Wherever a method is named below, the value is a machine-learned estimate of what it would give, not a calculation or measurement. Some random noise has been added.

The surrogate r2SCAN functional places the interface segregation energy for NiGa on Si(001) with one Zr atom in an interstitial position at the interface (remark: an idealized interface) at -2.8 eV.
The surrogate r2SCAN value of the segregation energy (best interface site versus semiconductor bulk, negative values favour pile-up) for the P_Si substitutional defect placed at the amorphous Zr0.9Y0.1O1.95-on-Si(001) interface (remark: an idealized interface; a learned potential made the glass) is about -1.00 eV.
For a system consisting of the Li interstitial at the buried interface of Y2Au-covered Si(110) (remark: an idealized interface), the surrogate r2SCAN segregation energy (dopant energy at the best interface site minus that inside the semiconductor) is 0.0 eV.
Using surrogate r2SCAN, we find that the segregation energy (best interface site versus semiconductor bulk, negative values favour pile-up) for an interstitial Ti atom at the buried interface of MoNi3-covered Si(110) (remark: an idealized interface) is -2.42 eV.
Here the minimum segregation energy (interface minus semiconductor interior, at the most favourable site) for the N-on-Si substitution at the junction of HfMo2 (relaxed from COD 1522747) and SiGe(001) (remark: an idealized interface) is given by surrogate r2SCAN as -2.7 eV.
With the surrogate r2SCAN functional, the interface segregation energy (lowest-energy interface site minus semiconductor bulk site) for In substituting for Si where amorphous Zn0.7Zr0.3O1.3 meets Si(001) (remark: an idealized interface; a learned potential made the glass) works out to -0.21 eV.
For reference, the surrogate r2SCAN segregation energy (final minus initial energy as the dopant leaves the semiconductor interior for the best interface site) for a single Li interstitial in the interfacial region of BaGe6/Si(110) (remark: an idealized interface) is -1.35 eV.
At the surrogate r2SCAN level, the bulk-to-interface segregation energy for Ga occupying one Si site at the SiGe(110) face beneath a layer of C49-TiSi2 (remark: an idealized interface) is about -0.03 eV.
What does surrogate r2SCAN give for the dopant segregation energy of one Mo atom in an interstitial position at the interface of Ge(111) with an overlayer of Hf5Si3 (remark: an idealized interface)? -3.0 eV.
If surrogate r2SCAN is used for an interstitial Zr atom placed at the IrO2-on-Si(001) interface (remark: an idealized interface), the resulting dopant segregation energy is -2.2 eV.
For the solute segregation energy (energy with the dopant at its preferred interface site less that with it in the semiconductor) for an interface between K (bcc) and SiGe(110) containing one Li atom in an interstitial position (remark: an idealized interface), the surrogate r2SCAN value is -1.2 eV.
For an extra S atom between lattice sites at the interface of Y3Si5 on Ge(111) (remark: an idealized interface), the surrogate r2SCAN segregation energy is -2.57 eV.
